Estimated by a model fitted to DFT

ML-r²SCAN+rVV10 predicts that LaRhO3(100) [Pnma] with a CoSi2(110) [Fm-3m] overlayer (remark: this method failed a lab check: work of separation) has a work of separation W_sep of 3.78 J/m2.
ML-r²SCAN+rVV10 gives Ga(001) [Cmce] with a TaP(103) [I41md] overlayer a work of separation W_sep of 1.52 J/m2.